Machine-learning estimates, not calculations

At the surrogate HSE06 level, the titanium-iron pair (Ti(Al)–Fe(Al)) in corundum (Al2O3) shows a binding energy (positive if they attract) (Fermi level at the conduction band's bottom) of -0.43 eV.
At the ML-estimated HSE06 level, Sb on Si's site next to interstitial vanadium (V, which isn't a vacancy) in zinc-blende SiGe (F-43m) (an ordered alloy) shows a binding energy (positive if they attract) (between neutral defects) of 0.37 eV.
According to ML-predicted HSE06, the lutetium-aluminum pair (Lu(In)–Al(Ga)) in InGaZnO4 (P2/m) (an ordered alloy) has a binding energy (positive if they attract) (Al_Ga(0) + Lu_In(+1) → Al_Ga–Lu_In(+1)) of 0.03 eV.
According to surrogate HSE06, the fluorine-carbon pair (F(i)–C(Ga)) in GaN has a binding energy (positive if they attract) (C_Ga(+1) + F_i(-1) → C_Ga–F_i(0)) of 1.48 eV.